amorphous As72Y22Al6 oxynitride with 30% N / ML-HSE06 (remark: a learned potential made the glass) / predicted bandgap energy with band tails included: 3.58 eV
InVW4Ti2 in P-4m2, #115 / ML-r2SCAN / bulk modulus K: 206 GPa
TbAsS4(101) surface in I41/acd, #142, from the bulk band edges / ML-HSE06 (remark: 4f levels left out) / IP: 6.57 eV
CaMg3Cd2Sn3P8 in Pna21 / ML-r2SCAN+rVV10 / bulk modulus K: 60 GPa
LiAg2TaSe4 in P-42m, (001) surface / ML-r2SCAN / IP: 4.36 eV
amorphous Si56Al34Cu10 oxide / ML-r2SCAN+rVV10 (remark: a learned potential made the glass) / per-atom formation energy: -2.91 eV/atom
RbCdScSe3 in P21/m, Sn on Cd's site, in the growth that favours it most / ML-r2SCAN+rVV10 with HSE06 band edges (remark: further charges may be stable) / defect formation energy E^f for a mid-gap Fermi level: 0.77 eV
Sn(100) on V2O5(001) (shcherbinaite structure) / ML-r2SCAN+rVV10 with HSE06 band edges / Schottky barrier Φn: 0.49 eV